Estimates, from a fitted model

# ML-estimated energy gap [eV]; ML-estimated high-frequency dielectric constant; ML-estimated thermal conductivity [W m⁻¹ K⁻¹]; ML-estimated bulk modulus [GPa]
Yb2MnSeO3 | 2.21, 5.4, 3.25, 110
C2/c Co2O6Te3S2 | 2.74, 4.8, 2.28, 33
K0.7Li0.3I | 5.68, 2.9, 1.00, 14
Sr2O3 | 4.17, 3.3, 2.75, 90
Ga0.635Cu0.665Ge0.36Se0.1S1.9 | 2.21, 6.5, 1.97, 68
Cs6Li3YCl3F9 | 8.08, 2.3, 0.62, 26
Sr2P4(TeO6)3 | 4.52, 3.3, 1.77, 54
In4PbS7 | 1.80, 7.9, 1.04, 49